Estimates for ideal, clean interfaces

According to surrogate r2SCAN+rVV10, a trigonal Ag₂F(01-11)/trigonal CaZn₂P₂(10-11) stack (remark: this method failed a lab check: work of separation) has a work of separation per unit area of 1.11 J m⁻². According to surrogate r2SCAN+rVV10, a ζ-Fe2N-type V₂C(010)/body-centered cubic Li(100) stack has a work of separation per unit area of 2.33 J m⁻². At the surrogate r2SCAN+rVV10 level, a rhombohedral BaSnF₆(01-12)/cubic SrTe(100) stack shows a work of separation per unit area of 0.6 J m⁻². According to surrogate r2SCAN+rVV10, a MgCu2-type YPt₂(110)/rhombohedral AgScO₂(0001) stack (remark: this method failed a lab check: work of separation) has a work of separation per unit area of 3.02 J m⁻². At the surrogate r2SCAN+rVV10 level, Na(110) bonded to corundum-structured Al₂O₃(01−12) (remark: this method failed a lab check: a work of adhesion's change between two substrates) shows an interface separation energy of 0.66 J m⁻². At the surrogate r2SCAN+rVV10 level, Fd-3m Bi2Ir2O7(111) on Fm-3m Mg2Sn(111) (remark: this method failed a lab check: work of separation) shows a work of separation per unit area of 2 J m⁻². At the surrogate r2SCAN+rVV10 level, an orthorhombic Zr₂Se(110)/cubic LaPb₃(100) stack shows a work of separation per unit area of 2.14 J m⁻². At the surrogate r2SCAN+rVV10 level, P63/mmc ScTe(10-10) on P4/mmm MnAl(001) shows a work of separation per unit area of 1.09 J m⁻².